Read every value below as a machine-learned estimate of what the stated method would give, not as a calculation or measurement. Some random noise has been added.

If ML-r2SCAN is used for substitutional N at the ZrSi2/Ge(111) interface (remark: an idealized interface), the resulting interface segregation energy is -4.4 eV.
The relaxed work of adhesion for the Sr(111)/anti-CdI2-type Ta2C(01-11) boundary decorated with 3.6e14 Ti atoms per square centimetre (remark: this method has passed no lab check, and failed one on pairs that react), according to ML-r2SCAN+rVV10, is 2.0 J/m2.
Within the ML-HSE06 approximation, the pairwise binding energy for the Sn-on-Si substitution and P at a site normally held by C in adjacent positions in the 4H-SiC lattice (remark: all defects neutral) takes the value about 0.76 eV.
The ML-HSE06 functional places the complex binding energy (sum of the two neutral formation energies minus that of the neutral pair) for H on the O sublattice and the F interstitial side by side in wurtzite BeO at about 4.59 eV.
Checked the ML-HSE06 neutral complex binding energy for an interstitial B atom next to one Sb atom in place of a host N atom in BN (P63/mmc) and got 3.7 eV.
Note that the ML-r2SCAN segregation energy (energy change on moving the dopant from inside the semiconductor to its most stable interface site) for the B_i defect at the amorphous Zr0.8Sc0.2O1.9/Ge(001) interface (remark: an idealized interface; a learned potential made the glass) is -5.14 eV.
With ML-HSE06, the neutral complex binding energy for Ni occupying one Al site immediately neighbouring substitutional Si on the O site in α-Al2O3 is 4.35 eV.
For the interface segregation energy (lowest-energy interface site minus semiconductor bulk site) for Zn on the Si sublattice at the interface of Si(001) with an overlayer of amorphous TiO2 (remark: an idealized interface; a learned potential made the glass), the ML-r2SCAN value is -0.4 eV.
For reference, the ML-HSE06 binding energy (separated minus paired, all defects neutral) for substitutional Ni on the Si site directly beside P at a site normally held by Si in Si is 2.1 eV.
In the ML-HSE06 description of ZnO (P63mc) containing one Br atom in place of a host O atom and an extra Co atom between lattice sites as nearest neighbours, the binding energy (separated minus paired, all defects neutral) is 0.2 eV.
Using ML-r2SCAN, we find that the segregation energy (negative when the best interface site is more stable than a site inside the semiconductor) for one Na atom in an interstitial position at the junction of amorphous Y0.8Sr0.2O1.4 and Si(001) (remark: an idealized interface; a learned potential made the glass) is -2.69 eV.
Property: neutral-pair binding energy; system: the first-neighbour pair formed by interstitial Ta and an extra Na atom between lattice sites in silicon; ML-HSE06 value: 1.19 eV.
Result for substitutional S on the Si site at the plane of contact between LaOs2 (relaxed from COD 1537874) and Si(111) (remark: an idealized interface), ML-r2SCAN level, segregation energy (energy change on moving the dopant from inside the semiconductor to its most stable interface site): -2.9 eV.
Method: ML-r2SCAN; property: interfacial work of separation; structure: Ni(111) on Ta-ended TaN(0001) (ε-TaN structure) with 5.7 atoms/nm² of S where the two meet (remark: not checked against measurements); value: 2.5 J/m2.
With exchange and correlation described by ML-r2SCAN, the minimum segregation energy (interface minus semiconductor interior, at the most favourable site) for an interstitial W atom located at the Si(111)/MoAl5 boundary (remark: an idealized interface) is -2.80 eV.
For a system consisting of the Pd(001)-on-wolframite-type InTaO4(-111) interface carrying an amount of Cl equivalent to 0.56 ML (remark: not checked against measurements), the ML-r2SCAN work of separation after relaxation is 0.1 J/m2.
